Machine-learning estimates, not calculations

* ZnTe, substitutional W on the Zn sublattice diffusing with a Zn vacancy carrying total charge 0, zinc-blende: ML-predicted r2SCAN migration energy 1.72 eV
* baddeleyite (ZrO2), Ba_Zr-F_i complex: estimated HSE06 binding energy, neutral complex from neutral partners 1.53 eV